Estimates for ideal, clean interfaces

ML-estimated r2SCAN+rVV10 gives LaSF(101) (P4/nmm)/Sb2Se3(101) (Pnma) a work of separation per unit area of 0.87 J m⁻².

ML-estimated r2SCAN+rVV10 gives TaRu(101) (P4/mmm)/CdTe(111)A (F-43m) (remark: this method failed a lab check: work of separation) a work of separation per unit area of 1.64 J m⁻².

ML-estimated r2SCAN+rVV10 gives Ta2N(0001) (P-31m)/Ba5Sb4(201) (Cmce) (remark: this method failed a lab check: work of separation) a work of separation per unit area of 2.21 J m⁻².

ML-estimated r2SCAN+rVV10 gives NiSi2(110) (Fm-3m)/ZrTe(10-10) (P-6m2) a work of separation per unit area of 0.51 J m⁻².

ML-estimated r2SCAN+rVV10 predicts that LiZnN(110) (F-43m)/MgTa2O6(100) (P4_2/mnm) has a work of separation per unit area of 0.75 J m⁻².

ML-estimated r2SCAN+rVV10 gives TbHg(100) (Pm-3m)/HfC(100) (Fm-3m) a work of separation per unit area of 2.4 J m⁻².

ML-estimated r2SCAN+rVV10 predicts that P-4m2 AlInAs2(001) [zincblende (100)] on Pm-3m K3OI(100) has a work of separation per unit area of 1.19 J m⁻².

ML-estimated r2SCAN+rVV10 predicts that Zr(0001) on Bi2O3(010) (bismite structure) (remark: this method failed a lab check: a work of adhesion's change between two substrates) has an interface separation energy of 3.55 J m⁻².

ML-estimated r2SCAN+rVV10 gives MoC(10-10) (P-6m2)/PbS(100) (Fm-3m) (remark: this method failed a lab check: work of separation) a work of separation per unit area of 1.24 J m⁻².

ML-estimated r2SCAN+rVV10 predicts that La2TiO5(100) (Pnma)/LaRhO3(100) (Pnma) has a work of separation per unit area of 2.06 J m⁻².

ML-estimated r2SCAN+rVV10 predicts that NiAl(110) (Pm-3m)/TaS2(0001) (P6_3/mmc) has a work of separation per unit area of 1.37 J m⁻².

ML-estimated r2SCAN+rVV10 gives Fm-3m ZrO2(111) on Pm-3m KMgH3(100) a work of separation per unit area of 0.21 J m⁻².

ML-estimated r2SCAN+rVV10 predicts that La2O3(110) (Ia-3)/BiInO3(100) (Pna2_1) has a work of separation per unit area of 1.37 J m⁻².

ML-estimated r2SCAN+rVV10 gives Pnnm CuSe2(010) on Pnma Co2Si(001) a work of separation per unit area of 2.67 J m⁻².

ML-estimated r2SCAN+rVV10 gives Mg3Nb6O11(11-20) (P-3m1)/Ca2Ta2O7(110) (Fd-3m) a work of separation per unit area of 1.81 J m⁻².

ML-estimated r2SCAN+rVV10 predicts that Pnnm Pd2B(010) on Fm-3m TiN(100) has a work of separation per unit area of 1.83 J m⁻².

ML-estimated r2SCAN+rVV10 predicts that Cu(100) (Fm-3m)/Mo2GaC(0001) (P6_3/mmc) has a work of separation per unit area of 4.43 J m⁻².

ML-estimated r2SCAN+rVV10 gives Pm-3m YbPd(110) on F-43m ZnS(110) (remark: this method failed a lab check: work of separation) a work of separation per unit area of 1.37 J m⁻².

ML-estimated r2SCAN+rVV10 predicts that Sr(111) bonded to NbN(110) (remark: this method has passed no lab check, and failed one on pairs that react) has an interface separation energy of 2.41 J m⁻².

ML-estimated r2SCAN+rVV10 predicts that Nb(110) bonded to RhSi(001) (remark: this method has passed no lab check, and failed one on pairs that react) has an interface separation energy of 3.86 J m⁻².

ML-estimated r2SCAN+rVV10 predicts that MgBr2(0001) (P-3m1)/BaCu2O2(100) (I4_1/amd) has a work of separation per unit area of 0.31 J m⁻².

ML-estimated r2SCAN+rVV10 predicts that LuNiSb(100) (F-43m)/LaOF(001) (P4/nmm) has a work of separation per unit area of 1.32 J m⁻².

ML-estimated r2SCAN+rVV10 predicts that ZrSi2(010) (Cmcm)/Co2B(211) (I4/mcm) has a work of separation per unit area of 4.53 J m⁻².

ML-estimated r2SCAN+rVV10 gives ThN(100) (Fm-3m)/Lu(10-10) (P6_3/mmc) a work of separation per unit area of 2.3 J m⁻².